Predictions of a model fitted to DFT for materials that may not exist (not simulated directly)

V3Pt on amorphous ZrO2 was studied in ML-r2SCAN (remark: a learned potential made the glass; this method failed a lab check), where its EWF equals 4.11 eV. a Sn3Mg electrode on Al2O3 was studied in ML-r2SCAN (remark: a learned potential made the glass; this method failed a lab check), where its EWF equals 3.74 eV. a BiZn electrode on ZrO2 was studied in ML-r2SCAN (remark: a learned potential made the glass; this method failed a lab check), where its EWF equals 4.14 eV. Within ML-r2SCAN, a crystalline Tl3YC4 electrode on HfSiO4, interfacial oxygen 2 nm⁻² (remark: a learned potential made the glass; this method failed a lab check) is found to have an EWF of 4.34 eV. an YNb electrode on ZrO2 was studied in ML-r2SCAN (remark: a learned potential made the glass; this method failed a lab check), where its EWF equals 3.57 eV. a Ti3In electrode on HfO2 was studied in ML-r2SCAN (remark: a learned potential made the glass; this method failed a lab check), where its EWF equals 3.61 eV. W3N on amorphous HfO2 with 7 O/nm² between them was studied in ML-r2SCAN (remark: a learned potential made the glass; this method failed a lab check), where its EWF equals 4.86 eV. a largely disordered In3Fe electrode on ZrO2 was studied in ML-r2SCAN (remark: a learned potential made the glass; this method failed a lab check), where its EWF equals 4.02 eV.